Approximate values from a learned model for known or invented materials (not first-principles results).

- Li(110) on Ti-ended Ti5Si3(0001) (Mn5Si3 structure): ML-r²SCAN+rVV10 (remark: this method failed a lab check) work of separation 1.79 J/m²
- Cr4ZnGaN2 (space group P-6m2, hexagonal): ML-DFT (r2SCAN) bulk modulus 137 GPa
- PtSi(101) (Pnma)/InSb(110) (F-43m) stack: ML-r²SCAN+rVV10 with HSE06 band edges (remark: this method failed a lab check) electron barrier -0.19 eV
- amorphous gallium-silicon-antimony-tellurium (11 at.% Ga, 34 at.% Si, 14 at.% Sb and 41 at.% Te): ML-r²SCAN+D3 (remark: a learned potential made the glass) estimated gap without tail states 1.21 eV
- BaHfAs2 (space group R-3m, rhombohedral), (10-14)-oriented surface: ML-DFT (r2SCAN) work function 3.46 eV
- Pb(111)/SrF2(111) interface: ML-r²SCAN+rVV10 with HSE06 band edges electron barrier 3.40 eV
- Hf9SeS2O3 (space group C2/m, monoclinic), (20-1)-oriented surface: ML-DFT (r2SCAN) surface energy 1.21 J/m²
- SmScS3 (space group Pnma, orthorhombic), (001)-oriented surface, from the bulk band edges: ML-DFT (r2SCAN) (remark: 4f levels left out) ionization potential 5.99 eV